Source of all values: a machine-learned model estimating the named method's output, not calculations or measurements. Some random noise has been added.

With estimated HSE06, the binding energy (neutral pair relative to its separate neutral parts, positive if bound) for interstitial Au immediately neighbouring a single Ru atom replacing Si in silicon is about 2.25 eV.
Estimated HSE06 binding energy (neutral pair relative to its separate neutral parts, positive if bound) for a pair of adjacent defects in monolayer MoSe2 comprising H substituting for Se and As on the Se sublattice: 0.7 eV.
The value we adopt for the estimated HSE06 neutral-state binding energy of interstitial Fe and the Ta interstitial in adjacent positions in the AlN (P63mc) lattice is about 1.3 eV.
The estimated HSE06 pair binding energy for the 1NN complex of Y at a site normally held by Ge with one B atom in place of a host Ge atom in SiGe (remark: all defects neutral) is 0.5 eV.
For the defect-defect binding energy for monolayer MoSe2 with the Mo monovacancy sitting right next to one Zn atom adsorbed on the sheet (remark: all defects neutral), the estimated HSE06 value is 3.6 eV.
The predicted pairing energy (isolated neutral defects minus neutral pair, positive if bound) for SiGe, ordered as zinc blende (the real alloy is random) containing Mn occupying one Ge site and one Au atom in place of a host Ge atom as nearest neighbours, using estimated HSE06, is 0.66 eV.
For the work of separation (relaxed, with the impurity staying on whichever surface gives the lower energy) of W(110) in contact with rock salt-type HfN(110) across an interface containing 0.58 ML of C (remark: this method has passed no lab check, and failed one on pairs that react), estimated r2SCAN+rVV10 yields about 4.15 J/m2.
